Approximate values from a learned model for materials that may not exist

formula, space group, system, theory, remark, result
"junction between BaSnO3 and SrHfO3, pseudomorphic on BaSnO3(001)", -, -, an ML model of a dielectric-dependent hybrid + spin-orbit coupling, this method failed a lab check, valence band step from the second layer to the first layer 0.0 eV
V4SiO8, C2/m, at 300 K, ML-r2SCAN, -, isotopically pure lattice thermal conductivity 17 W/m·K